Learned estimates of DFT results for real and hypothetical materials (not calculations):

Calculations on triclinic ordered KCaCeCuTe<sub>3.5</sub>Se<sub>0.5</sub> (P1) with ML-r2SCAN+rVV10 and r2SCAN yield a vibrational frequency with the highest IR intensity of 147 cm⁻¹. Calculations on monoclinic NaVSb<sub>2</sub>O<sub>8</sub> (C2/c) with ML-r²SCAN yield a vibrational frequency with the highest IR intensity of 626 cm⁻¹. With ML-r²SCAN, we obtain for rhombohedral NaBiS<sub>2</sub> (sodium bismuth sulfide) (R-3m) a vibrational frequency with the highest IR intensity of 99 cm⁻¹. With ML-r2SCAN+rVV10 and r2SCAN, we obtain for monoclinic Bi<sub>4</sub>TeO<sub>5</sub> (C2/m) a vibrational frequency with the highest IR intensity of 220 cm⁻¹. With ML-r2SCAN+U and HSE06, we obtain for monoclinic InPdNiF<sub>6</sub> (C2/c) a vibrational frequency with the highest IR intensity of 411 cm⁻¹. Calculations on Nd2Ru2O7 (Fd-3m) with ML-PBEsol+U yield a vibrational frequency with the highest IR intensity of 486 cm⁻¹. Calculations on BaZr(AsO4)2 (C2/m) with ML-r²SCAN yield a vibrational frequency with the highest IR intensity of 754 cm⁻¹. Calculations on SrNi(MoO4)2 (R-3) with ML-r2SCAN+U and HSE06 yield a vibrational frequency with the highest IR intensity of 818 cm⁻¹. With ML-r²SCAN, we obtain for monoclinic ordered LiGaSe<sub>1.5</sub>Te<sub>0.5</sub> (C2) a vibrational frequency with the highest IR intensity of 312 cm⁻¹. Calculations on K2Sr2(CO3)3 (C2) with ML-r²SCAN yield a vibrational frequency with the highest IR intensity of 1494 cm⁻¹. With ML-r²SCAN, we obtain for TaNb3Ag4Se4O8 (R3) a vibrational frequency with the highest IR intensity of 495 cm⁻¹. Calculations on tetragonal TiV<sub>2</sub>O<sub>6</sub> (I4/mmm) with ML-r2SCAN+U and HSE06 yield a vibrational frequency with the highest IR intensity of 291 cm⁻¹. With ML-r²SCAN, we obtain for Rb3Ta(O2)4 (I-42m) a vibrational frequency with the highest IR intensity of 432 cm⁻¹. Calculations on trigonal KBaMg2(BO3)2F (P-31c) with ML-r²SCAN yield a vibrational frequency with the highest IR intensity of 1296 cm⁻¹. With ML-r²SCAN, we obtain for monoclinic Cu<sub>2</sub>AgP<sub>6</sub> (P2<sub>1</sub>/c) a vibrational frequency with the highest IR intensity of 360 cm⁻¹. With ML-r2SCAN and HSE06, we obtain for Ca7YPt2O12 (C2) a vibrational frequency with the highest IR intensity of 437 cm⁻¹.